Crystal, Space group, System, Method, Remark, Acceptor level (-/0) above Ev [eV]
Cd3HgTe4, #121, substitutional lithium on the mercury site (Li_Hg), ML-r2SCAN+rVV10 with HSE06 band edges, further charges may be stable, 0.0
TaYO4, #88, tantalum self-interstitial (Ta_i), ML-DFT-HSE06, further charges may be stable, 5.1
ZrAlMnO5, #15, aluminum self-interstitial (Al_i), ML-DD-RSH-CAM, further charges may be stable, 4.7
BS2, #14, substitutional phosphorus on the sulfur site (P_S), ML-r2SCAN+rVV10 with HSE06 band edges, further charges may be stable, 2.1
BiGaIr2S6, P21/m, N on S's site, ML-r2SCAN with HSE06 band edges, further charges may be stable, 0.1
Ge5Si11, P1, Al on Ge's site, ML-DD-RSH-CAM, further charges may be stable, 0.0
SiAsSe3, #148, substitutional antimony on the selenium site (Sb_Se), ML-r2SCAN+rVV10 with HSE06 band edges, further charges may be stable, 0.8
B4C, #166, substitutional nitrogen on the carbon site (N_C), ML-DD-RSH-CAM, further charges may be stable, 2.5
CuAu-ordered AlCuS2, -, substitutional magnesium on the aluminum site (Mg_Al), ML-DFT-HSE06, further charges may be stable, 0.2
ZnCdTe2, #122, substitutional lithium on the zinc site (Li_Zn), ML-r2SCAN+rVV10 with HSE06 band edges, further charges may be stable, 0.0
ZnO, F-43m, N on O's site, ML-DFT-HSE06, further charges may be stable, 1.5
Al2GaP3, #44, phosphorus-site vacancy (V_P), ML-DFT-HSE06, further charges may be stable, 1.6